Estimates for ideal, clean interfaces

Within ML-estimated r²SCAN+rVV10, a film of cubic RbAu (110) on cubic K₂Te (110) is found to have an interface separation energy of 0.5 J/m2.
Within ML-estimated r²SCAN+rVV10, P4/mmm FePt(101) on I-42d AgInS2(101) (remark: this method failed a lab check: work of separation) is found to have an interface separation energy of 1.6 J/m2.
a film of tetragonal MgSiAs₂ (101) on cubic ScNiBi (100) was studied in ML-estimated r²SCAN+rVV10, where its interface separation energy equals 1.6 J/m2.
a film of rhombohedral TeO₃ (0001) on rhombohedral LiCoO₂ (0001) was studied in ML-estimated r²SCAN+rVV10, where its interface separation energy equals 2.2 J/m2.
a film of tetragonal MoO₂ (100) on monoclinic TaSb₂ (20-1) was studied in ML-estimated r²SCAN+rVV10, where its interface separation energy equals 0.7 J/m2.
Within ML-estimated r²SCAN+rVV10, a film of tetragonal Y₂BiO₂ (001) on trigonal SnS₂ (0001) (remark: this method failed a lab check: work of separation) is found to have an interface separation energy of 2.8 J/m2.
a film of cubic CuAu₃ (110) on cubic ScAl₃ (100) was studied in ML-estimated r²SCAN+rVV10, where its interface separation energy equals 3.2 J/m2.
a film of cubic Y₂C₃ (110) on cubic BaSnO₃ (110) was studied in ML-estimated r²SCAN+rVV10 (remark: this method failed a lab check: work of separation), where its interface separation energy equals 3.3 J/m2.
a film of trigonal Li₂ZrF₆ (10-10) on rhombohedral AgInO₂ (01-12) was studied in ML-estimated r²SCAN+rVV10, where its interface separation energy equals 0.4 J/m2.
a film of cubic Rh₂P (111) on cubic ThRh₃ (110) was studied in ML-estimated r²SCAN+rVV10, where its interface separation energy equals 3.3 J/m2.
Within ML-estimated r²SCAN+rVV10, a film of cubic LaPb₃ (100) on hexagonal Ta₄AlC₃ (0001) is found to have an interface separation energy of 2.6 J/m2.
Within ML-estimated r²SCAN+rVV10, a film of hexagonal Cr₂AlC (10-10) on orthorhombic ScSi (010) is found to have an interface separation energy of 1.8 J/m2.
a film of cubic Cu (110) on cubic Cu₂O (110) was studied in ML-estimated r²SCAN+rVV10 (remark: this method failed a lab check: work of separation), where its interface separation energy equals 2.7 J/m2.
Within ML-estimated r²SCAN+rVV10, a film of cubic Al (110) on cubic NbIr₃ (100) is found to have an interface separation energy of 5.6 J/m2.
a film of TaN (10-10) [P-62m] on tetragonal TaAs (101) was studied in ML-estimated r²SCAN+rVV10, where its interface separation energy equals 3.2 J/m2.
Within ML-estimated r²SCAN+rVV10, a film of hexagonal Zr (10-10) on tetragonal Pt₂Si (100) is found to have an interface separation energy of 4.2 J/m2.
a film of rhombohedral Ti₈C₅ (01-12) on tetragonal AgGaSe₂ (101) was studied in ML-estimated r²SCAN+rVV10 (remark: this method failed a lab check: work of separation), where its interface separation energy equals 2.1 J/m2.
Within ML-estimated r²SCAN+rVV10, a film of monoclinic Ta₆S (10-1) on trigonal Ta₂C (0001) is found to have an interface separation energy of 4.4 J/m2.
Within ML-estimated r²SCAN+rVV10, TiN(001) on YAlO3(001) (orthorhombic perovskite structure) (remark: this method failed a lab check: a work of adhesion's change between two substrates) is found to have a work of interfacial separation per unit area of 1.5 J/m2.
a film of tetragonal RuIn₃ (001) on orthorhombic Sr₃GeO (010) was studied in ML-estimated r²SCAN+rVV10, where its interface separation energy equals 1.6 J/m2.
Within ML-estimated r²SCAN+rVV10, a film of hexagonal V₂GaC (0001) on tetragonal Sr₂Nb₅O₉ (001) is found to have an interface separation energy of 2.3 J/m2.
a film of trigonal Ta₂N (0001) on orthorhombic LaFeO₃ (110) was studied in ML-estimated r²SCAN+rVV10 (remark: this method failed a lab check: work of separation), where its interface separation energy equals 2.7 J/m2.
Within ML-estimated r²SCAN+rVV10, a film of hexagonal NbSi₂ (10-11) on cubic Au (111) is found to have an interface separation energy of 2.7 J/m2.
Within ML-estimated r²SCAN+rVV10, a film of tetragonal MnIr (101) on cubic Cs (100) is found to have an interface separation energy of 1 J/m2.
Within ML-estimated r²SCAN+rVV10, Sn(100) on ZrO2(101) (tetragonal zirconia structure) (remark: this method failed a lab check: a work of adhesion's change between two substrates) is found to have a work of interfacial separation per unit area of 0.5 J/m2.
P-6m2 TaN(10-11) on F-43m YPtSb(110) was studied in ML-estimated r²SCAN+rVV10 (remark: this method failed a lab check: work of separation), where its interface separation energy equals 3.1 J/m2.
Within ML-estimated r²SCAN+rVV10, a film of tetragonal SnO₂ (100) on orthorhombic Bi₂Al₄O₉ (100) is found to have an interface separation energy of 0.5 J/m2.
Within ML-estimated r²SCAN+rVV10, a film of cubic Ta (111) on tetragonal Ga₂Te₅ (100) (remark: this method failed a lab check: work of separation) is found to have an interface separation energy of 3.3 J/m2.
P4/mmm MnAl(001) on Fm-3m Ag(110) was studied in ML-estimated r²SCAN+rVV10, where its interface separation energy equals 2.7 J/m2.
Fm-3m Yb(100) on Fm-3m Mg2Si(110) was studied in ML-estimated r²SCAN+rVV10 (remark: this method failed a lab check: work of separation), where its interface separation energy equals 1.6 J/m2.
Within ML-estimated r²SCAN+rVV10, a film of orthorhombic TaB (010) on trigonal Ni₂In₃ (10-10) is found to have an interface separation energy of 4.4 J/m2.
a film of monoclinic NbTe₂ (20-1) on hexagonal Co (0001) was studied in ML-estimated r²SCAN+rVV10, where its interface separation energy equals 1.4 J/m2.